Estimates, from a fitted model

# ML-estimated fundamental band gap [electron-volts]; ML-estimated highest phonon frequency [meV]; ML-estimated Debye temperature [kelvins]; ML-estimated melting point [kelvins]
ZnYRbSe₃ 2.52 30 199 1438
ScLiSe₂ 2.17 40 302 1605
Ti₀.₈Cr₀.₂S₃ 0.88 67 286 1020
C₁₄H₁₂ZnN₈S₂ 2.85 400 261 521
tetragonal CeGe₃.₂Si₀.₈Mn₂O₁₂ (P4/nbm) 3.00 120 444 1481
BaGa₀.₂₃Sc₀.₇₇O₂ 3.57 77 363 1994
TiBa₂GeO₆ 3.33 93 483 1862
cubic Sb₀.₄₄Ga₀.₁₂Al₀.₈₈As₀.₅₆ (F4̄3m) 1.56 47 330 1385
Bi₁.₉₅Sb₀.₀₅S₃ 1.27 37 192 1017
IrPbNb 0.85 23 250 1695
Y3SiAgSe7 2.10 51 243 1452
Ag₂BaSiS₄ 2.40 64 223 1276
hexagonal Al₀.₉Mn₀.₁N (P6₃mc) 5.06 100 831 2380
Tl0.9K0.1S2 1.90 56 153 673
Sr4Se3O4 1.95 73 263 1364
Hf0.92MgZr0.08Sb2Pd2 0.41 30 265 1427
Mg₀.₂₆Zn₀.₇₄O 3.83 73 461 2132
MgHgO2 3.24 84 281 1520
AgC0.85B0.15N 3.84 310 172 557
KSbAs2Se6 1.49 36 155 711
KYTe₁.₉₆Se₀.₀₄O₆ 3.75 98 264 1201
Cd0.9Mg0.1Se 1.97 33 184 1399
SnBa₄As₄Te₂S₁₀ 1.60 50 208 1036
magnesium germanium phosphide 2.08 50 400 1318
FeCrGd₂S₆ 0.70 46 316 1569
monoclinic La₂Li₃P₃O₁₂ (C2/c) 7.70 130 501 1509
tetragonal Sr₂SiS₄ (I4̄2m) 3.92 68 274 1570
cobaltic oxide 1.51 84 619 1777
Pb₆Cd₄SeO₁₂ 2.89 80 206 1073
Sc1.4Bi0.6S3 1.39 47 304 1542
RbTe₂Fe 0.58 29 151 1035
Al₂V₄O₁₃ 2.82 130 476 1199